Rough figures, taken from calculations and perturbed at random

β-Si3N4, Hf substituting for Si next to Si replacing a N atom by approximate HSE06 (remark: some electrons of Hf_Si–Si_N(-3) may be the host's own) => ε(-2/-3) referenced to the valence band edge 4.66 eV
HfZrO4 in Pc, complex of Ta at a site normally held by Hf and an empty O lattice site at nearest-neighbour separation, an ordered alloy by approximate HSE06 => ε(+1/0) above the valence band maximum 4.45 eV